Task: estimate the ML-r²SCAN with hybrid band edges result for the ML MoTe$_2$/a-Ga$_{0.6}$Hf$_{0.4}$O$_{1.7}$ interface (remark: a learned potential made the glass; this method failed a lab check).
Answer: conduction-edge offset (Ga$_{0.6}$Hf$_{0.4}$O$_{1.7}$ relative to MoTe$_2$) 0.6 eV

Task: estimate the ML-r²SCAN with hybrid band edges result for the SiGe$_3$/a-Zr$_{0.6}$Ga$_{0.4}$O$_{1.8}$ interface (remark: a learned potential made the glass; this method failed a lab check).
Answer: conduction-edge offset (Zr$_{0.6}$Ga$_{0.4}$O$_{1.8}$ relative to SiGe$_3$) 1.6 eV

Task: estimate the ML-r²SCAN with hybrid band edges result for the 4H-SiC/a-Fe$_{0.8}$B$_{0.2}$O$_{1.5}$ interface (remark: a learned potential made the glass; this method failed a lab check).
Answer: conduction-edge offset (Fe$_{0.8}$B$_{0.2}$O$_{1.5}$ relative to 4H-SiC) 0.2 eV

Task: estimate the ML-r²SCAN with hybrid band edges result for amorphous GeO on SiGe (remark: a learned potential made the glass; this method failed a lab check).
Answer: conduction-edge offset (GeO relative to SiGe) 1.4 eV

Task: estimate the ML-r²SCAN with hybrid band edges result for amorphous Ti0.8Sr0.2O1.1N0.47 on GaN (remark: a learned potential made the glass; this method failed a lab check).
Answer: conduction-edge offset (Ti$_{0.8}$Sr$_{0.2}$O$_{1.1}$N$_{0.47}$ relative to GaN) 0.6 eV

Task: estimate the ML-r²SCAN with hybrid band edges result for amorphous Zr0.6Ga0.4O1.8 on 4H-SiC (remark: a learned potential made the glass; this method failed a lab check).
Answer: conduction-edge offset (Zr$_{0.6}$Ga$_{0.4}$O$_{1.8}$ relative to 4H-SiC) 0.4 eV

Q: What does ML-r²SCAN with hybrid band edges give for amorphous Be0.6La0.4O1.2 on In2AsP (remark: a learned potential made the glass; this method failed a lab check)?
A: The conduction-edge offset (Be$_{0.6}$La$_{0.4}$O$_{1.2}$ relative to In$_2$AsP) is 3.3 eV.

Q: What does ML-r²SCAN with hybrid band edges give for the 4H-SiC/a-Sm$_{0.9}$Al$_{0.1}$O$_{1.09}$N$_{0.27}$ interface (remark: a learned potential made the glass; this method failed a lab check; 4f levels left out)?
A: The conduction-edge offset (Sm$_{0.9}$Al$_{0.1}$O$_{1.09}$N$_{0.27}$ relative to 4H-SiC) is -0.2 eV.

Task: estimate the ML-r²SCAN with hybrid band edges result for the ML WSe$_2$/a-Y$_{0.9}$Al$_{0.1}$O$_{1.5}$ interface (remark: a learned potential made the glass; this method failed a lab check).
Answer: conduction-edge offset (Y$_{0.9}$Al$_{0.1}$O$_{1.5}$ relative to WSe$_2$) 2.7 eV

Task: estimate the ML-r²SCAN with hybrid band edges result for amorphous Zr0.8Hf0.2O1.71N0.19 on GaN (remark: a learned potential made the glass; this method failed a lab check).
Answer: conduction-edge offset (Zr$_{0.8}$Hf$_{0.2}$O$_{1.71}$N$_{0.19}$ relative to GaN) 1.1 eV

Task: estimate the ML-r²SCAN with hybrid band edges result for the ML MoS$_2$/a-CaHfO$_3$ interface (remark: a learned potential made the glass; this method failed a lab check).
Answer: conduction-edge offset (CaHfO$_3$ relative to MoS$_2$) 3.4 eV

Task: estimate the ML-r²SCAN with hybrid band edges result for the SiGe/a-Mg$_{0.8}$Si$_{0.2}$O$_{1.2}$ interface (remark: a learned potential made the glass; this method failed a lab check).
Answer: conduction-edge offset (Mg$_{0.8}$Si$_{0.2}$O$_{1.2}$ relative to SiGe) 2.2 eV

Task: estimate the ML-r²SCAN with hybrid band edges result for the InGaAs$_2$/a-Hf$_2$P$_2$O$_9$ interface (remark: a learned potential made the glass; this method failed a lab check).
Answer: conduction-edge offset (Hf$_2$P$_2$O$_9$ relative to InGaAs$_2$) 4.0 eV

Q: What does ML-r²SCAN with hybrid band edges give for the GaAs/a-Hf$_{0.6}$Ca$_{0.4}$O$_2$ interface (remark: a learned potential made the glass; this method failed a lab check)?
A: The conduction-edge offset (Hf$_{0.6}$Ca$_{0.4}$O$_2$ relative to GaAs) is 2.2 eV.

Task: estimate the ML-r²SCAN with hybrid band edges result for the ML MoTe$_2$/a-Ge$_{0.6}$Zr$_{0.4}$O$_2$ interface (remark: a learned potential made the glass; this method failed a lab check).
Answer: conduction-edge offset (Ge$_{0.6}$Zr$_{0.4}$O$_2$ relative to MoTe$_2$) 0.7 eV

Q: What does ML-r²SCAN with hybrid band edges give for the Ga$_2$AsSb/a-Si$_{0.9}$Nb$_{0.1}$O$_{2.05}$ interface (remark: a learned potential made the glass; this method failed a lab check)?
A: The conduction-edge offset (Si$_{0.9}$Nb$_{0.1}$O$_{2.05}$ relative to Ga$_2$AsSb) is 3.1 eV.

Q: What does ML-r²SCAN with hybrid band edges give for amorphous Ba0.7La0.3O1.15 on GaAs (remark: a learned potential made the glass; this method failed a lab check)?
A: The conduction-edge offset (Ba$_{0.7}$La$_{0.3}$O$_{1.15}$ relative to GaAs) is 1.2 eV.

Task: estimate the ML-r²SCAN with hybrid band edges result for amorphous Sm0.7Ba0.3O1.35 on 4H-SiC (remark: a learned potential made the glass; this method failed a lab check; 4f levels left out).
Answer: conduction-edge offset (Sm$_{0.7}$Ba$_{0.3}$O$_{1.35}$ relative to 4H-SiC) -0.4 eV

Q: What does ML-r²SCAN with hybrid band edges give for the GaN/a-Ho$_{0.9}$Al$_{0.1}$O$_{1.09}$N$_{0.27}$ interface (remark: a learned potential made the glass; this method failed a lab check; 4f levels left out)?
A: The conduction-edge offset (Ho$_{0.9}$Al$_{0.1}$O$_{1.09}$N$_{0.27}$ relative to GaN) is 1.2 eV.

Q: What does ML-r²SCAN with hybrid band edges give for the ML WS$_2$/a-Dy$_{0.7}$Ga$_{0.3}$O$_{0.91}$N$_{0.39}$ interface (remark: a learned potential made the glass; this method failed a lab check; 4f levels left out)?
A: The conduction-edge offset (Dy$_{0.7}$Ga$_{0.3}$O$_{0.91}$N$_{0.39}$ relative to WS$_2$) is 2.1 eV.

Task: estimate the ML-r²SCAN with hybrid band edges result for amorphous Zr0.9Ti0.1O1.22N0.52 on GaN (remark: a learned potential made the glass; this method failed a lab check).
Answer: conduction-edge offset (Zr$_{0.9}$Ti$_{0.1}$O$_{1.22}$N$_{0.52}$ relative to GaN) 0.5 eV

Task: estimate the ML-r²SCAN with hybrid band edges result for amorphous Ho0.6Al0.4O1.5 on 4H-SiC (remark: a learned potential made the glass; this method failed a lab check; 4f levels left out).
Answer: conduction-edge offset (Ho$_{0.6}$Al$_{0.4}$O$_{1.5}$ relative to 4H-SiC) 0.5 eV

Q: What does ML-r²SCAN with hybrid band edges give for amorphous In0.6Sn0.4O1.7 on GaN (remark: a learned potential made the glass; this method failed a lab check)?
A: The conduction-edge offset (In$_{0.6}$Sn$_{0.4}$O$_{1.7}$ relative to GaN) is -1.4 eV.

Task: estimate the ML-r²SCAN with hybrid band edges result for the Si/a-Si$_{0.9}$Mg$_{0.1}$O$_{1.9}$ interface (remark: a learned potential made the glass; this method failed a lab check).
Answer: conduction-edge offset (Si$_{0.9}$Mg$_{0.1}$O$_{1.9}$ relative to Si) 2.9 eV